Values estimated by a neural network for real and hypothetical materials (not first-principles results).

ML-PBE0 run on ErAcO3 (space group P-1) finished: static dielectric constant = 23.0
ML-HSE run on triclinic Na₂Ge₁₂O₂₅ (space group P1, No. 1) finished: static dielectric constant = 9.8
ML-HSE run on monoclinic KNaThO₃ (space group C2/c, No. 15) finished: static dielectric constant = 12.8
ML-r²SCANh run on rhombohedral Ba₂₄Sr₇PbO₃₂ (space group R3m, No. 160) finished: static dielectric constant = 35.7
ML-r²SCAN+U and HSE06 run on rhombohedral Al₃MoO₆ (space group R32, No. 155) finished: static dielectric constant = 10.4
ML-r²SCAN and r²SCAN+rVV10 run on Sc16Zn7Te14Se14S3 (space group Pban) finished: static dielectric constant = 18.0
ML-r²SCAN and r²SCAN+rVV10 run on Ba8RhP3Br4 (space group R-3m) finished: static dielectric constant = 14.7
ML-r²SCAN and r²SCAN+rVV10 run on ZnSiAs2 (space group P-42c) finished: static dielectric constant = 12.9
ML-r²SCAN and r²SCAN+rVV10 run on trigonal Ba₃Te₃As₂S₁₃ (space group P31m, No. 157) finished: static dielectric constant = 17.7
ML-r²SCAN run on monoclinic LiAgPdF₅ (space group C2/c, No. 15) finished: static dielectric constant = 7.8
ML-r²SCAN+U and HSE06 run on CrFeCoF9 (space group P21) finished: static dielectric constant = 7.4
ML-r²SCAN run on Ce3PuN6 (space group Ima2) finished: static dielectric constant = 38.1
ML-r²SCANh run on BeGa2S4 (space group I-4) finished: static dielectric constant = 8.1
ML-r²SCAN run on Rb6Te8Mo4O27 (space group R3m) finished: static dielectric constant = 12.6
ML-r²SCAN+U and HSE06 run on triclinic V₃Cd₅P₃Ru₂N₂O₂₅ (space group P1̄, No. 2) finished: static dielectric constant = 11.2
ML-r²SCAN run on tetragonal Be₃Zn₆Ge₃Te₄Se₈ (space group I4/mmm, No. 139) finished: static dielectric constant = 26.1